Compound	Symmetry	Case	Method	Result
CuPb3Ir2Ta2O12	No. 201	neutral O vacancy	ML-DFT-r2SCAN	net magnetic moment of the vacancy supercell relative to the pristine supercell 0.000 μB
Fm-3m NaBr(100) on Fd-3m MgSc2S4(110)	-	-	ML-r2SCAN+rVV10	interface dipole potential step ΔV -0.69 eV
Ti (0001)/Sr3GeO (100) interface	-	-	ML-r2SCAN+rVV10	shortest distance across the interface 2.56 Å
MgPSe3 (0001)/Ar (100) interface, fit 2	-	-	ML-r2SCAN+rVV10	interface dipole potential step ΔV 0.04 eV
BaBiAgTe3	No. 63	-	ML-r2SCAN+rVV10 and r2SCAN	mean LO phonon frequency ω_LO 13.7 meV
La5Ir2Sb	No. 140	-	ML-DFT-r2SCAN	plasma frequency along the direction where it is lowest 1.92 eV
MgPtTeO6	P42nm	-	ML-DFT-r2SCAN	estimated slope of E_g versus the natural logarithm of volume -5.81 eV
Na3Ba5Nb4V4O24	R-3m	-	ML-DFT-r2SCAN	cell volume per atom 12.6 A^3/atom